Estimated by a model fitted to DFT

Compound	Space group	System	Functional	Remark	Result
Ga2O3	C2/m	0 state of interstitially diffusing He, β-phase	ML-estimated r2SCAN	-	migration barrier 0.56 eV
4H-SiC	P63mc	Ti on the C site beside a C atom occupying a Si site	surrogate HSE06	shallow levels aren't counted	E_C − ε(0/-1) 0.36 eV
zinc-blende SiGe	-	Sr occupying one Ge site next to Al on the Ge sublattice, an ordered alloy	ML-estimated HSE06	shallow levels aren't counted	ε(+1/0) − E_V 0.19 eV
alpha-SnO	P4/nmm	Li at a site normally held by Sn next to a single I atom replacing O	estimated HSE06	-	binding energy (positive if they attract) (I_O(+1) + Li_Sn(-1) → I_O–Li_Sn(0)) 0.86 eV
rhombohedral perovskite LaAlO3	-	Sn atom occupying an Al site next to Zn on the La site	ML-estimated HSE06	-	energy gain upon Sn_Al(+1) + Zn_La(0) → Sn_Al–Zn_La(+1) 0.27 eV
silicon	-	0 state of the C_Si–V_Si complex	surrogate HSE06	-	migration barrier 2.75 eV
α-Al2O3	-	Ga on Al's site next to Lu on Al's site	ML-HSE06	-	complex binding energy, Ga_Al(-2) + Lu_Al(0) → Ga_Al–Lu_Al(-2) 0.53 eV
monoclinic ZrO2	-	Se replacing an O atom beside a Cl atom occupying an O site	ML-HSE06	-	reaction energy gain for Cl_O(+1) + Se_O(+4) → Cl_O–Se_O(+5) 0.1 eV
wurtzite ZnO	-	Se occupying one O site directly beside interstitial Cr	ML-HSE06	shallow levels aren't counted	ε(+3/+2) referenced to the valence band edge 0.59 eV
TiO2	-	mobile interstitial I, q = +1, anatase	ML-predicted r2SCAN	-	migration enthalpy 1.04 eV
germanium	-	complex of a Ge vacancy and an extra, interstitial Be atom	surrogate HSE06	-	complex binding energy for total charge 0 2.32 eV
HfZrO4	Pc	complex of a magnesium atom occupying a zirconium site and a Ti_Zr substitution, an ordered alloy	ML-estimated HSE06	shallow levels aren't counted	E(-3/-4) − E_VBM 5.45 eV
wurtzite GaN	-	Ca at a site normally held by Ga adjacent to Sr at a site normally held by Ga	ML-estimated HSE06	-	binding energy (Fermi level at the conduction band's bottom) -0.49 eV
hexagonal BN	-	C_N-Li_i pair	estimated HSE06	shallow levels aren't counted	E(+1/0) − E_VBM 0.85 eV
InP	-	+2 state of Re atom at an interstitial site, zinc-blende	surrogate r2SCAN	-	hopping barrier for long-range diffusion 1.25 eV
wurtzite BeO	-	B on Be's site next to C on Be's site	estimated HSE06	-	binding energy (positive if they attract) (B_Be(-3) + C_Be(-2) → B_Be–C_Be(-5)) 1.38 eV
zinc-blende ZnTe	-	Cl atom at an interstitial site beside a Cu_Zn substitution	surrogate HSE06	-	reaction energy gain for Cu_Zn(-1) + Cl_i(-1) → Cu_Zn–Cl_i(-2) -0.2 eV
hexagonal La2O3	-	N occupying one O site in the first coordination shell of the Li interstitial	ML-HSE06	shallow levels aren't counted	transition level above valence band (+5/+3) 1.64 eV
TiC	Fm-3m	Ru migration by the vacancy mechanism, rock-salt, on C's site, paired with a vacancy of C	ML-r2SCAN	-	diffusion barrier 4.65 eV
C	-	Fe interstitial with charge +1, diamond-cubic	ML-predicted r2SCAN	-	migration enthalpy 1.34 eV
tetragonal rutile SnO2	-	iron in place of one tin atom beside substitutional carbon on the oxygen sublattice	surrogate HSE06	-	charge-neutral pair binding energy 0.98 eV
2H-WSe2	-	O on Se's site next to Si on W's site	estimated HSE06	-	binding energy (positive if they attract) (Fermi level at the valence band's top) 0.15 eV
CoSi2	-	Si-site Br with an adjacent Si vacancy, fluorite-type	surrogate r2SCAN	-	migration barrier 1.98 eV
molybdenite (MoS2)	P63/mmc	nearest-neighbor pair of a Zn atom occupying a Mo site and Cu in place of one Mo atom	estimated HSE06	shallow levels aren't counted	-1/-2 level below the conduction band minimum 0.77 eV
InGaZnO4	P2/m	nearest-neighbour pair of the Hf_Ga substitutional defect and a single Ca atom replacing Ga, an ordered alloy	estimated HSE06	shallow levels aren't counted	thermodynamic +1/0 level above the valence band 0.26 eV
LiTaO3	-	Sb(i) [+3], rhombohedral	ML-r2SCAN	-	migration enthalpy 2.01 eV
beta-Si3N4	-	Zr_Si-Cr_i complex	ML-predicted HSE06	-	pair binding energy at total charge -2 1.23 eV
zinc-blende CdTe	-	complex of As at a Cd site and a Li_i interstitial	ML-HSE06	shallow levels aren't counted	ε(+2/0) − E_V 0.75 eV
monoclinic HfO2	-	As-on-Hf substitution immediately neighbouring substitutional Na on the Hf site	ML-estimated HSE06	-	pair binding energy for a Fermi level at the conduction band's bottom -1.43 eV
zinc-blende ZnSe	-	nearest-neighbor pair of Hf substituting for Zn and substitutional C on the Se sublattice	ML-estimated HSE06	-	binding energy (attraction positive) for C_Se(-1) + Hf_Zn(+2) → C_Se–Hf_Zn(+1) 1.34 eV
cubic Y2O3	-	C at an O site next to an extra, interstitial Cu atom	surrogate HSE06	shallow levels aren't counted	ε(+1/0) − E_V 2.88 eV
bixbyite In2O3	-	B on In's site next to Mo on In's site	ML-predicted HSE06	shallow levels aren't counted	ε(+3/+2) referenced to the valence band edge 1.78 eV